ML-DFT (r2SCAN) predicts that Ca3Cu2Si2 [Pbcm, No. 57] has a plasma energy of 1.83 eV.
ML-DFT (r2SCAN) predicts that Fe4GdP [P6/mmm, No. 191] has a plasma energy of 3.08 eV.
ML-DFT (r2SCAN) predicts that FeNi6Pd [P-6m2] has a plasma energy of 5.75 eV.
ML-DFT (r2SCAN) predicts that Al2InY12Zn3 [Pbam, No. 55] has a plasma energy of 1.40 eV.
ML-DFT (r2SCAN) gives Al4PPd [R-3m, No. 166] a plasma energy of 5.21 eV.
ML-DFT (r2SCAN) predicts that AlFe4Pt15 [P4/mmm, No. 123] has a plasma energy of 3.83 eV.
ML-DFT (r2SCAN) gives AsCoCuLa8P [C2/m, No. 12] a plasma energy of 1.92 eV.
ML-DFT (r2SCAN) predicts that La12Al3CrGa12 [Immm] has a plasma energy of 1.83 eV.
ML-DFT (r2SCAN) gives Ag2Mg4Zn3 [P-3m1, No. 164] a plasma energy of 7.26 eV.
ML-r2SCAN+rVV10 gives Bi2TcY4 [I4/mmm, No. 139] a plasma energy of 2.59 eV.
ML-DFT (r2SCAN) gives Ga3NiRh4 [R-3m, No. 166] a plasma energy of 3.30 eV.
ML-DFT (r2SCAN) predicts that AlCu3In2Zr6 [P1, No. 1] has a plasma energy of 2.14 eV.
ML-r2SCAN, from the Fermi surface gives C2ScTa [R-3m, No. 166] a mean plasma frequency of 3.69 eV.
ML-DFT (r2SCAN) gives Ni2Rh4Ta3 [C2/m, No. 12] a plasma energy of 3.21 eV.
ML-DFT (r2SCAN) gives Nb3PdSi4Y2 [P-4m2, No. 115] a plasma energy of 2.67 eV.
ML-DFT (r2SCAN) predicts that Ag3Au3Ge2 [C2/m, No. 12] has a plasma energy of 5.42 eV.
ML-DFT (r2SCAN) gives ZrZnInAl [Pmmm] a plasma energy of 5.43 eV.
ML-DFT (r2SCAN) predicts that LaNb6Ag2Sn6Au14 [Cmmm] has a plasma energy of 3.41 eV.
ML-DFT (r2SCAN) predicts that Ir2La3Zn4 [C2/m, No. 12] has a plasma energy of 3.42 eV.
ML-r2SCAN+rVV10 predicts that La12P5Te7 [P-1, No. 2] has a plasma energy of 2.49 eV.
ML-DFT (r2SCAN) gives CuGe3Hf2Sc3 [Amm2, No. 38] a plasma energy of 2.67 eV.
ML-DFT (r2SCAN) predicts that La2Ni3O [Pmm2, No. 25] has a plasma energy of 2.85 eV.
ML-DFT (r2SCAN) predicts that CuSiTeTh [P-42m, No. 111] has a plasma energy of 2.28 eV.
ML-DFT (r2SCAN) gives TiTaPd6 [P63/mmc] a plasma energy of 2.88 eV.